| formula | symmetry | functional | result |
|---|---|---|---|
| (110)-oriented orthorhombic LiFeSiO4 surface | No. 20 | ML-r2SCAN | ionization energy 6.19 eV |
| hexagonal Y8CuAl3 | No. 186 | ML-r2SCAN | bulk modulus B0 55 GPa |
| tetragonal Ag4MnBeSi2Se8 | No. 81 | ML-r2SCAN | electronic dielectric permittivity εel (r2SCAN meta-GGA) 6.99 |
| triclinic Ba2SrCa3Al8O18 | No. 1 | ML-HSE06 | electronic contribution to the dielectric constant 2.80 |